film of LuPrO3 on Si by ML-r2SCAN with hybrid band edges (remark: a learned potential made the glass; this method failed a lab check; 4f levels left out) -> electron barrier 1.73 eV
Sr4Sc3AlFe2NiO14 in C2/m, monoclinic by ML-r2SCAN+U (remark: without LO-TO splitting) -> highest zone-center phonon 794 cm⁻¹
NaMgF3(010)/SiC(110) (F-43m) by ML-r2SCAN+rVV10 with HSE06 band edges -> valence offset (film less substrate) -5.47 eV
amorphous Ni69Mg18Si13 oxide by ML-r2SCAN with HSE06's shift (remark: a learned potential made the glass; this method failed a lab check) -> predicted Tauc gap 4.22 eV